Cs2CaBe2F8 [R-3m] | ML-r²SCAN shifted to the HSE06 gap | optical absorption coefficient for vertical transitions at a wavelength of 589 nm: 0 per μm
NaCoV2O7 [P21/c] | ML-r²SCAN shifted to the HSE06 gap | optical absorption coefficient for vertical transitions at a wavelength of 589 nm: 0 per μm